Properties predicted by machine learning for materials that may not exist (not calculations).

Task: estimate the ML-PBE0 result for Ca3HfTi2Ru3O15 (C2/c).
Answer: formation energy -2.48 eV/atom

Task: estimate the ML-r2SCAN meta-GGA result for Ba10Ti5Pd5S12O18 (P-4) (at 300 K).
Answer: isotopically pure lattice thermal conductivity 1.57 W/(m K)

Q: What does ML-r2SCAN meta-GGA give for Ge3S6Sn(100) (No. 4)?
A: The surface energy is 0.08 J/m2.

Task: estimate the ML-r2SCAN meta-GGA result for Cr5Fr4In15Se32 (No. 12).
Answer: mean lattice thermal conductivity with one isotope of each element at 300 K by the Boltzmann equation in r2SCAN 0.84 W/(m K)

Q: What does ML-r2SCAN and HSE06 give for Sr2Cu(AlO3)2 (P21/c)?
A: The electronic permittivity is 3.08.

Q: What does ML-r2SCAN meta-GGA give for In2O3Zn3(10-10) (No. 194)?
A: The work function is 3.98 eV.

Q: What does ML-r2SCAN+rVV10 with HSE06 band edges give for Ba(i) in As2BaMn2 (No. 8) (remark: further charges may be stable)?
A: The transition level above valence band (+1/0) is 1.13 eV.

Task: estimate the ML-r2SCAN with HSE06 band edges result for V(S) in Bi3S6Tl (No. 148) (optimal growth conditions for forming the defect) (remark: further charges may be stable).
Answer: formation energy with Fermi level in mid gap 0.20 eV

Task: estimate the ML-r2SCAN meta-GGA result for Ag4F20RuSr5 (No. 4) (remark: without LO-TO splitting).
Answer: highest zone-center phonon 527 cm-1

Q: What does ML-r2SCAN meta-GGA give for amorphous SiYSrON (21 at.% Si, 14.2 at.% Y, 3.1 at.% Sr, 52.5 at.% O and 9.3 at.% N) (remark: a learned potential made the glass)?
A: The formation energy is -3.00 eV/atom.

Task: estimate the ML-DFT (PBEsol) result for Ni5Ru3 (C2/c).
Answer: resistivity at 300 K 29.4 μΩ cm

Task: estimate the ML-r2SCAN with HSE06 band edges result for Mg on Sc's site in RbSc3F10 (Fm-3m) (in the growth that favours it most) (remark: further charges may be stable).
Answer: formation energy with Fermi level in mid gap -0.79 eV

Q: What does ML-r2SCAN+rVV10 give for Fm-3m Au (110)/R-3m LiPb (10-11) (remark: this method failed a lab check)?
A: The work of separation is 2.05 J/m².

Q: What does ML-r2SCAN+rVV10 give for AgCuF4Tl2 (No. 74)?
A: The electron effective mass is 0.71 m_e.

Q: What does ML-r2SCAN+rVV10 with HSE06 band edges give for P-3m1 BaMg2Sb2 (0001) on a P4_2/ncm AuBr (001) substrate?
A: The valence offset (film less substrate) is 1.69 eV.

Q: What does ML-GW (G0W0@r2SCAN) give for CaO4Sr3 (No. 65)?
A: The predicted band gap is 5.69 eV.

Q: What does ML-r2SCAN meta-GGA give for HfO12Pb3Zr3 (No. 143) (temperature: 300)?
A: The mean lattice thermal conductivity with one isotope of each element at 300 K by the Boltzmann equation in r2SCAN is 1.46 W/(m K).

Task: estimate the ML-r2SCAN meta-GGA result for BaPt2Ga2 (P4/nmm).
Answer: plasma frequency 4.37 eV

Q: What does ML-r2SCAN with HSE06 band edges give for V(Cr) in AgCrHfS4 (No. 164) (optimal growth conditions for forming the defect) (remark: further charges may be stable)?
A: The formation energy with Fermi level in mid gap is 1.81 eV.

Q: What does ML-HSE06 hybrid DFT give for H2NO3Rb3Sn (No. 2)?
A: The electronic permittivity is 2.68.

Q: What does ML-r2SCAN+rVV10 give for Fd-3m Ti2C(111) on P212121 BaSiO3(001) (remark: this method failed a lab check)?
A: The work of separation is 1.33 J/m².

Q: What does ML-DFT (PBEsol) give for the (010) surface of V5Ga5Al2 (C2/m)?
A: The work function is 4.53 eV.

Q: What does ML-RPBE give for AgIn3Mn3PdRh4(001) (No. 119)?
A: The adsorption energy of O by RPBE is 0.96 eV.

Task: estimate the ML-r2SCAN+rVV10 with HSE06 band edges result for Pnma ThSe2 (001) on a R-3m Bi2Te3 (0001) substrate.
Answer: valence offset (film less substrate) 0.52 eV

Task: estimate the ML-r2SCAN+rVV10 result for amorphous Ge-Si-Te (37 at.% Si and 18 at.% Te, balance Ge) (remark: a learned potential made the glass).
Answer: formation energy 0.15 eV/atom

Task: estimate the ML-RPBE result for InPd2Zr2(201) (No. 127).
Answer: adsorption energy of OH by RPBE -1.58 eV

Task: estimate the ML-r2SCAN with HSE06 band edges result for La4Rh3 on 6H-SiC(000-1) (remark: this method failed a lab check).
Answer: electron barrier 1.66 eV

Q: What does ML-r2SCAN meta-GGA give for GaLaMg2O5 (No. 140)?
A: The electronic permittivity is 3.86.

Task: estimate the ML-r2SCAN+rVV10 with HSE06 band edges result for CuAu(101) on SrMoO4(112) (scheelite structure).
Answer: electron barrier 1.38 eV

Q: What does ML-r2SCAN meta-GGA give for CdNa2O6Pd2(110) (No. 197)?
A: The surface energy is 1.26 J/m2.

Q: What does ML-r2SCAN meta-GGA give for Al2CuHf2Ir2Mg (No. 25)?
A: The shear modulus is 63 GPa.

Q: What does ML-r2SCAN+rVV10 give for Mg2NO5Tl (No. 63)?
A: The formation energy is -1.60 eV/atom.